crystal; symmetry; case; functional; remark; result
potassium fluoride (100) deposited on zinc diarsenide (100); -; -; ML-r2SCAN+rVV10 with HSE06 band edges; -; valence band discontinuity ΔEv (positive if higher in the film) -5.1 eV
Ge (germanium); R-3m, no. 166; Mn at infinite dilution; ML-r2SCAN+rVV10; -; heat of solution with respect to the pure elemental solute 1.1 eV
F-43m AlP(100) on P4/mmm TiAlN2(110) [rock salt (100)]; -; -; ML-r2SCAN+rVV10; this method failed a lab check; ideal work of separation 1.6 J/m²
La3Al5O12 garnet; -; -; ML-DFT-r2SCAN; -; total (electronic + ionic) dielectric constant 12